At the ML-DFT (PBEsol) level, Sc8Si3S4 [I4/m, No. 87] shows a shear modulus of 56 GPa. At the ML-r2SCAN meta-GGA level, ScTiSbO6 [Pnc2, No. 30] shows a shear modulus of 94 GPa.